Estimates, from a fitted model

ML-estimated point of fusion [kelvin]
YInSe3, 1285
Ti₃As, 1893
Ni₂NdCs₃Br₁₀, 982
In₆ZnBr₁₁, 562
Sr2Al2GeO7, 1953
Al₁₇Gd₂, 1287
In₇S₁₀ [R32], 1247
Hf₀.₉₁Mn₂.₀₉, 1855
SI₄, 387
Ir₇FeGa₂, 1760
TeO₄, 661
NaMnBr3, 766
Cu₃Sr [Pm-3m], 1046
Ag₃Cr₃Mg₂Se₈, 1246
Sn₉Fe₈Nd₂₆, 1222
Fe1.906P0.0509As0.0057O3 [R-3c], 1717